According to ML-r2SCAN meta-GGA, vanadium manganese aluminum boride (VMnAlB2) (space group Cmcm) has a bulk modulus B of 177 GPa.